Estimated by a model fitted to DFT

compound; space group; system; theory; remark; result
C; Fd-3m; Fe_i^0, diamond-cubic; estimated HSE06; -; migration barrier 1.38 eV
4H-SiC; -; nearest-neighbor pair of a Fe atom at an interstitial site and In in place of one Si atom; ML-estimated HSE06; -; binding energy (positive if they attract) (between neutral defects) 2.47 eV
HfO2; Pca21; Ta-on-Hf substitution as a nearest neighbour of an interstitial Cr atom; ML-predicted HSE06; -; binding energy (positive if they attract) (Ta_Hf(+1) + Cr_i(+1) → Ta_Hf–Cr_i(+2)) 0.1 eV
zinc-blende GaSb; -; Sn atom occupying a Ga site paired with a F atom at an interstitial site; estimated HSE06; -; binding energy with the Fermi level at mid-gap 0.31 eV
rhombohedral LaAlO3; -; Nb_Al-Ti_Al pair; ML-predicted HSE06; -; charge-conserving binding energy for Nb_Al(+1) + Ti_Al(0) → Nb_Al–Ti_Al(+1) 0.23 eV
Hf0.5Zr0.5O2 in hafnia's polar orthorhombic form, with Hf and Zr in alternate (001) planes; -; Co_i defect immediately neighbouring Si at a site normally held by Zr; surrogate HSE06; -; E_B (neutral) 1.02 eV
wurtzite GaN; -; nearest-neighbour pair of Mo on the Ga sublattice and interstitial Co; ML-estimated HSE06; -; binding energy (positive if they attract) (Mo_Ga(+2) + Co_i(+2) → Mo_Ga–Co_i(+4)) -1.45 eV
wurtzite ZnO; P63mc; nearest-neighbor pair of Na substituting for Zn and Fe on the Zn site; estimated HSE06; -; pair binding energy (Fe_Zn(+1) + Na_Zn(-1) → Fe_Zn–Na_Zn(0)) 0.63 eV
bixbyite In2O3; -; interstitial F atom paired with Ca on the In sublattice at nearest-neighbour distance; estimated HSE06; shallow levels aren't counted; location of ε(-1/-2) above the valence band edge 1.56 eV
diamond cubic Si; Fd-3m; one Sc atom in place of a host Si atom with Hf at a site normally held by Si as its nearest neighbour; ML-estimated HSE06; shallow levels aren't counted; (+1/0) level measured from the valence band maximum 0.33 eV
w-AlN; -; Mg occupying one Al site directly beside Mn substituting for Al; ML-estimated HSE06; shallow levels aren't counted; energy of the -1/-2 transition above the valence band top 3.02 eV
zinc-blende GaAs; -; nearest-neighbour pair of interstitial Fe and a single Li atom replacing Ga; surrogate HSE06; -; pair binding energy (Li_Ga(-2) + Fe_i(+1) → Li_Ga–Fe_i(-1)) 1.04 eV
α-Al2O3; -; Br_O-Zr_Al pair; estimated HSE06; -; E_B (neutral) 1.83 eV
CaF2; Fm-3m; nearest-neighbor pair of an O atom occupying a F site and Li substituting for Ca; surrogate HSE06; -; binding energy (positive if they attract) (between neutral defects) 2.06 eV
zinc-blende ZnTe; -; Cu interstitial next to a Mn interstitial; estimated HSE06; -; E_B (neutral) 0.76 eV
SnO2; P42/mnm; Co(i)^+1, rutile; ML-r2SCAN; -; kinetic barrier to long-range diffusion 0.45 eV
α-quartz SiO2; P3221; Mg_Si substitutional defect adjacent to the V_Si defect; surrogate HSE06; -; energy released by the reaction Mg_Si(-2) + v_Si(-2) → Mg_Si–v_Si(-4) -1.12 eV
SiGe, ordered as zinc blende (the real alloy is random); -; Ga_Ge-Be_i pair; estimated HSE06; -; binding energy (positive if they attract) (between neutral defects) 0.74 eV
zircon-type HfSiO4; -; Be on the Hf site paired with the Hf vacancy; ML-estimated HSE06; -; binding energy for Be_Hf(-2) + v_Hf(0) → Be_Hf–v_Hf(-2) 1.03 eV
LiTaO3; -; O-site Se with an adjacent O vacancy carrying total charge 0, rhombohedral; estimated r2SCAN; -; long-range migration barrier 3.99 eV
MgO; Fm-3m; As on Mg's site next to interstitial H; estimated HSE06; -; binding energy with pair and constituents neutral 3.21 eV
hexagonal La2O3; -; mobile interstitial Br, q = +1; ML-HSE06; -; migration barrier 1.06 eV
germanium; -; substitutional Si on the Ge sublattice next to a Te_Ge substitution; surrogate HSE06; -; pair binding energy at total charge +2 -0.08 eV
β-Ga2O3; -; nearest-neighbor pair of interstitial O and Se substituting for O; surrogate HSE06; shallow levels aren't counted; ε(+2/0) above the valence band maximum 1.95 eV
YOF; R-3m; Hf in interstitial configuration, q = +2, rhombohedral; ML-r2SCAN; -; energy barrier for diffusion (excluding formation) 1.88 eV
β-Si3N4; -; Mg_Si-N_i pair; surrogate HSE06; -; binding energy for E_F pinned at the conduction band's bottom -2.12 eV
molybdenite (MoS2); P63/mmc; S at a site normally held by Mo directly beside one Ag atom in place of a host Mo atom; surrogate HSE06; shallow levels aren't counted; 0/-1 level relative to the VBM 0.4 eV
h-BN; -; Al_B-Zn_B pair; estimated HSE06; -; fixed-charge binding energy (q = +1) 0.54 eV
bulk 2H-WSe2; -; In on the W sublattice adjacent to an interstitial H atom; estimated HSE06; -; binding energy (positive if they attract) (Fermi level at mid-gap) 0.99 eV
TiO2; P42/mnm; W interstitial carrying total charge +2, rutile; ML-predicted r2SCAN; -; rate-limiting migration barrier 1.76 eV
zinc-blende CdTe; -; scandium substituting for cadmium paired with tungsten substituting for cadmium; surrogate HSE06; shallow levels aren't counted; depth of the +3/+2 level below the CBM 1.12 eV
zinc-blende InP; F-43m; nearest-neighbor pair of a V_P vacancy and Nb substituting for In; estimated HSE06; -; binding energy (positive if they attract) (Fermi level at the valence band's top) -0.9 eV